Estimates, from a fitted model

Columns: ML-estimated formation enthalpy [eV atom⁻¹]; ML-estimated bulk modulus [GPa]; ML-estimated atomic volume [Å³]; ML-estimated Debye θ [kelvin]; ML-estimated highest phonon frequency [cm-1]
ScSe$_2$ -1.5 55 23 270 280
Mn1.98Ga0.02N0.914 (Pbcn) -0.38 145 10.5 490 610
ZnH$_8$I$_2$O$_4$ -1.0 17.2 14.0 210 3200
CrMgSe$_4$ -0.75 52 22 250 320
Rb2NaLaBr6 -2.1 14.8 37 140 190
Al2BiBr7Se -1.1 14.2 32 130 420
WCe$_2$N$_4$ -1.4 144 15.2 350 830
Ni2CuGa -0.29 167 11.7 410 260
LaLiF$_4$ -4.1 77 12.8 370 450
InFe$_3$ 0.05 111 14.0 290 260
K3Dy2Br5O11 -1.3 28.7 18.8 220 740
Pt$_3$Mo -0.22 270 14.9 310 190
bismuth tin oxide -1.7 167 13.4 410 730
RbAu2 -0.28 52 25 150 150
HfPr$_2$O$_5$ -3.8 135 15.3 380 700
GdTbO$_3$ -3.8 146 14.4 400 600
IrI4 (Fdd2) -0.15 18.8 35 110 190
MgNaN -0.54 75 13.6 590 500
Ni$_2$Sr$_3$Ge$_2$O$_5$ -2.1 95 15.4 370 650
Ba4Si6H2O17 -3.1 68 14.2 410 1700
Cs0.99Rb0.01O1.87 -1.0 18.2 25 140 1100
dysprosium oxide fluoride -4.2 143 13.2 400 510
BiSBr$_{0.04}$Cl$_{0.96}$ -0.70 30.4 25 160 310
PBr$_4$ -0.44 8.6 33 110 470
AlFO -3.7 156 9.6 830 790
PbSb$_3$ -0.04 38.5 30 170 140
Te0.06Se0.94 0.02 15.5 28 150 250
VGe2 -0.17 135 14.9 490 290
Ni$_2$Eu (Fd$\bar{3}$m) -0.29 101 15.9 240 210
Mn$_2$P$_8$O$_{21}$ -2.4 47.4 13.4 430 1300
KTl3S2 -0.60 17.4 29 120 230
CdAl 0.04 64 19.4 240 210